Estimates, from a fitted model

Columns: ML-estimated band gap [eV]; ML-estimated compression modulus [GPa]; ML-estimated Young modulus [GPa]
CuGa0.2In0.8Se2 is 1.10 58 62
Cs3In2Sn2Te6 (cesium indium tin telluride) is 1.34 13.9 22.0
V2GeTe4 is 0.06 52 70
Hg3AsPS4 is 2.07 28.9 33.4
Bi0.2Se0.8O2 is 3.63 35.9 47.7
Co(GaTe2)2 is 1.00 36.8 51
Ce2Se0.15S2.85 is 1.77 73 87
Cs2Mn3(BiS5)2 is 1.20 24.6 34.4
RbNaMoO4 (rubidium sodium molybdenum oxide) is 4.54 31.3 39.9
In2Cd3Sn3Cu6O15 is 1.64 134 106
Ba2CrReO6 (barium chromium rhenium oxide) is 0.28 160 202
Rb0.94O0.06TbSe2 is 2.85 40.2 60
K2ZnSn2Se5.52Te0.48 is 1.82 18.9 27.5
RbGd2Ag3Se5 (rubidium gadolinium silver selenide) is 1.70 45.2 53
ZrS0.2Se1.8 is 1.07 37.2 59
InGaS2.1Se0.9 is 2.54 37.3 49.2
SiTa4S8 is 0.62 94 130
Tb(GaO2)3 is 4.58 163 198
Mg5B3HO9 is 6.57 116 168
BaPd(ClO3)4 is 2.71 18.7 23.4
BaCu3B2O7 is 2.23 62 81
BaCoLa2O5 (barium cobalt lanthanum oxide) (Immm, No. 71) is 2.17 109 134
CaCu2La2O6 (calcium copper lanthanum oxide) is 1.65 119 171
VH6N3O is 3.33 22.1 33.6
Cu2ZnSn0.04Ge0.96S4 is 2.09 83 91
AlBi2S2BrCl4 is 1.98 26.4 30.7
Sc10Pd3N2Cl19 is 1.38 40.8 49.2
Cd2Re6S11 is 1.22 55 70
Sr2.25Ba0.75YB3O9 is 5.97 80 100
CuGa0.27Cr0.73O2 (copper gallium chromium oxide) is 2.95 163 155
Y2WSeS4 is 1.24 73 85
Y3AlFeSe7 (yttrium aluminum iron selenide) (P63, No. 173) is 1.19 58 70